Estimates, from a fitted model

Columns: ML-estimated band gap [eV]; ML-estimated coefficient of linear thermal expansion [×10⁻⁶ K⁻¹]; ML-estimated melting point T_m [K]
RuAs$_{4}$B$_{4}$ | 1.55 5.9 1646
Ca$_{3}$C$_{2}$Si$_{4}$ | 1.08 10.9 1542
Sn4H26F0.05Br11.95O15 | 3.79 29.8 460
Sr3Sb2 | 1.20 17.9 1695
Rb$_{3}$TmO$_{4}$ | 3.11 21.2 1257
Cu$_{2}$CdGeS$_{2}$Se$_{2}$ | 1.69 9.5 1139
Sm$_{2}$Cd$_{0.94}$Sr$_{0.06}$O$_{4}$ | 4.05 9.6 2034
NdNaCs₂Br₆ (P4/nbm) | 5.08 36.5 1006
Cu$_{0.59}$CdIn$_{2.41}$Se$_{4}$ | 1.18 9.4 1155
Tm4Te4PbS3 (P-3m1) | 1.21 12.1 1644
RbHoTe$_{3}$O$_{8}$ | 3.54 17.0 1170
KAgSeF | 1.72 30.4 771
TaAgS$_{2}$O$_{7}$ | 3.62 13.4 963
Ge$_{2}$HgK$_{2}$Se$_{6}$ (Cc, monoclinic) | 2.06 20.1 826
In$_{0.9}$La$_{0.1}$FeO$_{3}$ | 2.15 8.7 1723
BaNa$_{2}$P$_{2}$S$_{6}$ | 3.85 21.6 988
K$_{2}$PdBr$_{6}$ (P2$_{1}$/c, monoclinic) | 1.57 41.0 673
Cs$_{3}$N (Fm$\bar{3}$m, cubic) | 1.07 35.1 582
K2Ag0.97Li0.03Sb (Cmcm) | 1.34 37.2 860
Al$_{0.28}$Sn$_{0.72}$O$_{2}$ | 4.21 4.6 1997
YCuSO | 2.99 13.4 1760
Sn$_{0.81}$Al$_{0.19}$O$_{2}$ (P4$_{2}$/mnm, tetragonal) | 4.14 4.6 1988
BiNbS$_{4}$ (P$\bar{4}$2c, tetragonal) | 1.07 12.2 1163
HoRuO$_{3}$ | 0.70 8.3 1976